Machine-learning estimates for materials that may not exist (not calculations)

MgSiO3 (Pnma) was studied in ML-HSE06 hybrid DFT, where its electronic permittivity equals 3.14.
Within an ML model of a dielectric-dependent hybrid+SOC, NaTaO3/Ba0.5Ca0.5Hf0.75Ge0.25O3 on CaZrO3(001) (remark: this method failed a lab check) is found to have a hole barrier from the first layer into the second of 0.29 eV.
Within ML-r²SCAN+rVV10, Pt$_{3}$Sn(111)/TiSi-terminated Ti$_{5}$Si$_{3}$(0001) (Mn5Si3 structure) (remark: this method failed a lab check) is found to have a work of separation of 3.77 J/m².
Within an ML model of a dielectric-dependent hybrid+SOC, the CaZr$_{0.75}$Hf$_{0.25}$O$_{3}$/SrZrO$_{3}$ heterojunction on a (001) Ca$_{0.5}$Pb$_{0.5}$Zr$_{0.75}$Ti$_{0.25}$O$_{3}$ substrate (remark: this method failed a lab check) is found to have an electron barrier from the first layer into the second of -0.40 eV.
The (001) surface plane of triclinic O72 Se1 W5 Y36 (No. 2) was studied in ML-r2SCAN meta-GGA, where its ionization potential equals 5.51 eV.
Within ML-r²SCAN+rVV10, Al$_{0.56}$Hf$_{0.44}$O$_{0.705}$N$_{0.677}$ glass (remark: a learned potential made the glass) is found to have a formation energy of -2.45 eV/atom.
Within ML-r²SCAN+rVV10, the NbTe$_{4}$(110) (P4/mcc)/Nd$_{2}$O$_{2}$Se(01$\bar{1}$1) (P$\bar{3}$m1) interface (remark: this method failed a lab check) is found to have a work of separation of 0.36 J/m².
Within ML-r2SCAN meta-GGA, the (110) surface plane of monoclinic Al2 Ga1 Te3 (No. 12) is found to have a surface energy of 0.21 J/m².
Within ML-r²SCAN+rVV10 with HSE06 band edges, HfB$_{2}$(10$\bar{1}$1) (P6/mmm) deposited on Al$_{2}$O$_{3}$(100) (C2/m) (remark: this method failed a lab check) is found to have an electron barrier of 2.25 eV.
Within ML-HSE06 hybrid DFT, Ge on As's site in KAsF6 (R-3m) (remark: further charges may be stable) is found to have a transition level above valence band (0/-1) of 2.14 eV.
Within an ML model of the study of a defect (r²SCAN, against HSE06's band edges), Ge-site Zr in monoclinic Ag2 Ge1 S3 Te1 Zn1 (No. 8) (remark: further charges may be stable) is found to have a defect's formation energy in mid-gap, under the growth that favours it of 1.15 eV.
Within ML-r²SCAN and r²SCAN+rVV10, monoclinic Ti(IO$_{3}$)$_{2}$·2H$_{2}$O (No. 14) is found to have a static permittivity of 12.9.
Within ML-r2SCAN meta-GGA, orthorhombic N2 O1 Ti1 Zn2 (No. 36) is found to have a hole mass of 1.75 m_e.
65.8Y$_{2}$O$_{3}$·29.1ZrO$_{2}$·5.1P$_{2}$O$_{5}$ glass was studied in ML-r²SCAN+rVV10 (remark: a learned potential made the glass), where its formation energy equals -3.75 eV/atom.
Within ML-r2SCAN meta-GGA, monoclinic Ga1 O4 Ta1 (No. 13) is found to have a static permittivity of 21.1.
Within ML-HSE06 hybrid DFT, tetragonal N16 Zn6 Zr9 (No. 111) is found to have a predicted band gap of 1.51 eV.
Si$_{13}$Te$_{15}$Se$_{72}$ glass was studied in ML-r²SCAN+D3 (remark: a learned potential made the glass), where its predicted gap without tail states equals 1.51 eV.
Within ML-r²SCAN+rVV10, the (21$\bar{3}$4) surface plane of rhombohedral Sn1 Te3 Y1 (No. 148) is found to have an ionization potential of 5.18 eV.
Within ML-r²SCAN+rVV10, W(110)/NbB(111) (CrB structure) (remark: this method failed a lab check) is found to have a work of separation of 5.26 J/m².
monoclinic Br14 Ge1 Mn3 Pu1 Rb2 (No. 15) was studied in ML-r²SCAN+U, where its energy of formation equals -1.43 eV per atom.
the AlInAs$_{2}$(001) (P$\bar{4}$m2) [zincblende (100)]/BaS$_{3}$(001) (P$\bar{4}$2$_{1}$m) heterojunction was studied in ML-r²SCAN+rVV10 with HSE06 band edges, where its valence offset (film less substrate) equals 1.34 eV.
C11H12O2S2 (P21) was studied in ML-r²SCAN+rVV10, where its energy of formation equals -0.13 eV per atom.
Interstitial H in orthorhombic WO$_{3}$ (No. 60) (in the growth that favours it most) was studied in ML-r²SCAN with HSE06 band edges (remark: further charges may be stable), where its formation energy with Fermi level in mid gap equals -1.04 eV.
A S-on-Cd antisite defect in rhombohedral ordered Cd$_{0.8}$Hg$_{0.2}$S (No. 160) (in the growth that favours it most) was studied in ML-r²SCAN with HSE06 band edges (remark: further charges may be stable), where its formation energy with Fermi level in mid gap equals 1.88 eV.
FeNi(001) (P4/mmm) deposited on GeAsSe(001) (Pnna) was studied in ML-r²SCAN+rVV10 with HSE06 band edges (remark: this method failed a lab check), where its electron barrier equals 1.27 eV.
Within ML-r²SCAN+rVV10, monoclinic As1 Ba6 Ca3 Mg3 Sb7 (No. 14) is found to have a mean electron mass of 0.59 electron masses.
Within ML-r2SCAN meta-GGA, 43ZnO·38GeO$_{2}$·19SiO$_{2}$ glass (remark: a learned potential made the glass) is found to have a static dielectric constant of 8.7.
Within ML-r²SCAN on a learned potential's paths, O vacancy migration in monoclinic C$_{13}$H$_{14}$O$_{2}$ (No. 4) (ion charge: -2, path: the easiest) is found to have a migration barrier of 1.16 eV.
monoclinic Ba2 F21 Ga3 Mg3 Ra1 (No. 14) was studied in ML-r2SCAN meta-GGA, where its bulk modulus equals 63 GPa.
orthorhombic Cl4 Co1 Tl2 (No. 62) was studied in ML-r²SCAN+U+rVV10 and HSE06, where its static permittivity equals 14.2.
the HgI$_{2}$(001) (P4$_{2}$/nmc)/GaSe(0001) (P$\bar{6}$m2) interface, fit 2 was studied in ML-r²SCAN+rVV10 (remark: this method failed a lab check), where its work of separation equals 0.18 J/m².
orthorhombic Er1 Na1 O8 S2 (No. 19) (at 300 K) was studied in ML-r2SCAN meta-GGA, where its isotopically pure lattice thermal conductivity equals 1.26 W/(m K).